Within ML-DFT-PBEsol, the (100) facet of Na2MoO4 (Fd-3m, no. 227) is found to have an ionisation energy of 6.6 eV. The (210) facet of Na2KInCl6 (Fm-3m, no. 225) was studied in ML-DFT-r2SCAN, where its ionisation energy equals 6.9 eV. The (010) facet of Zn2GaBTe4 (Cccm, no. 66) was studied in ML-r2SCAN+rVV10, where its ionisation energy equals 4.9 eV. Within ML-DFT-r2SCAN, the (101) facet of NaZn2GaO4 (I-42m, no. 121) is found to have an ionisation energy of 5.3 eV. The (0001) facet of Cs3Nb2As2ClO9 (P312, no. 149) was studied in ML-DFT-r2SCAN, where its ionisation energy equals 5.1 eV. The (011) facet of C3H3F3LiNO3S (P21/c, no. 14) was studied in ML-r2SCAN+rVV10, where its ionisation energy equals 7.4 eV. Within ML-DFT-r2SCAN, the (-211) facet of TlY9(OH)10F20 (P-1, no. 2) is found to have an ionisation energy of 7.2 eV. The (001) surface of Li2CdSiO4 (I-42m) was studied in ML-r2SCAN+rVV10, where its ionisation energy equals 5.4 eV. Within ML-r2SCAN+rVV10, the (100) facet of Rb2SrUTe4 (P2/m, no. 10) is found to have an ionisation energy of 3.2 eV. The (2-1-12) facet of InBiSi2S6 (P312, no. 149) was studied in ML-r2SCAN+rVV10, where its ionisation energy equals 5.9 eV. The (112) facet of K4CaO3 (Imm2, no. 44) was studied in ML-r2SCAN+rVV10, where its ionisation energy equals 1.9 eV. The (112) surface of AgBiF4 (I41/amd) was studied in ML-DFT-r2SCAN, where its ionisation energy equals 6.5 eV. The (110) facet of Sr7CuZn8O16 (Pmn21, no. 31) was studied in ML-DFT-PBEsol, where its ionisation energy equals 3.7 eV. Within ML-DFT-r2SCAN, the (010) surface of LaIn3O6 (Pmc21) is found to have an ionisation energy of 6.4 eV. The (0001) surface of RbAu3S2 (P-3m1) was studied in ML-r2SCAN+rVV10, where its ionisation energy equals 4.0 eV. Within ML-r2SCAN+U, the (100) facet of YMnSbMoO7 (P1, no. 1) is found to have an ionisation energy of 4.9 eV. Within ML-r2SCAN+rVV10, the (0001) surface of CaSnS2 (R-3m) is found to have an ionisation energy of 4.8 eV. Within ML-DFT-r2SCAN, the (110) facet of YLa2Ge6ErTe12 (C2/m, no. 12) (remark: 4f levels left out) is found to have an ionisation energy of 5.1 eV. Within ML-r2SCAN+rVV10, the (110) facet of TiIrSb (F-43m, no. 216) is found to have an ionisation energy of 4.4 eV. Within ML-r2SCAN+rVV10, the (11-20) facet of In3SbS3 (R3m, no. 160) is found to have an ionisation energy of 5.3 eV. Within ML-DFT-r2SCAN, the (001) facet of Cs2TeF7 (C2/c, no. 15) is found to have an ionisation energy of 6.1 eV. Within ML-DFT-r2SCAN, the (001) surface of AlNSBr3 (P21/c) is found to have an ionisation energy of 7.1 eV. The (01-1) facet of BiCaNi(PO4)2 (P-1, no. 2) was studied in ML-r2SCAN+U, where its ionisation energy equals 6.4 eV. Within ML-r2SCAN+D4, the (10-10) facet of La2PH2I (P-3m1, no. 164) is found to have an ionisation energy of 4.8 eV. Within ML-DFT-r2SCAN, the (0001) facet of Bi2SnTe4 (R-3m, no. 166) is found to have an ionisation energy of 5.3 eV. Within ML-DFT-r2SCAN, the (101) surface of AgHgSeCl (P4/mmm) is found to have an ionisation energy of 5.6 eV. Within ML-DFT-r2SCAN, the (101) facet of PmP2O6Br (P21, no. 4) (remark: 4f levels left out) is found to have an ionisation energy of 7.5 eV. Within ML-DFT-r2SCAN, the (001) surface of Tm2CdO4 (C2/c) (remark: 4f levels left out) is found to have an ionisation energy of 5.9 eV. Within ML-DFT-r2SCAN, the (100) facet of Ba4Ga2Te2S5 (P4/mbm, no. 127) is found to have an ionisation energy of 5.0 eV. Within ML-DFT-r2SCAN, the (011) surface of RbSbTeO6 (Imma) is found to have an ionisation energy of 4.6 eV. Within ML-DFT-r2SCAN, the (10-14) facet of CsK(BF4)2 (R-3m, no. 166) is found to have an ionisation energy of 9.1 eV. The (100) facet of Ba10Mg5Cr3Mo2O30 (I4/m, no. 87) was studied in ML-DFT-r2SCAN, where its ionisation energy equals 5.2 eV.